Estimates, from a fitted model

# ML-estimated formation enthalpy [eV per atom]; ML-estimated volume per atom [Å³/atom]; ML-estimated thermal conductivity [W/m·K]
Nd2Ge2O7: -2.9 13.26 2.21
Sc4HC2IBr4: -1.4 21.2 2.55
K2Hf6O13 [C2/m]: -3.6 13.78 3.19
AlTeBr7: -0.8 35.0 0.57
GaHS2: -0.68 18.84 5.9
PrTl4: -0.31 27.5 22.6
YNaTe2O8: -1.9 12.62 2.77
K3MgF5: -3.3 15.90 2.75
BiO0.65Se0.35I: -0.77 27.2 0.72
K2Na6GeSe6S12: -0.73 25.8 0.78
ReAgS4: -0.32 19.81 2.09
LaFeSiO5: -3.0 12.24 4.17
Ba2Te: -1.4 43.1 3.60
ScCoCl5: -1.8 24.0 1.55
O3Cl2: 0.01 17.39 2.40
ZrBr4 [P2/c]: -1.6 33.0 1.00
Mn3Se4O: -0.8 20.1 1.81
Bi2Se1.76Te1.24: -0.23 30.8 1.03
CsGaF4: -3.1 16.83 1.65
Ag3GaTe2: -0.22 24.1 0.356
GeS3: -0.35 24.6 3.42
TeS2 [C2]: -0.01 26.2 1.85
Sr3Si4: -0.47 26.4 4.26
NiBr: -0.46 20.6 10.9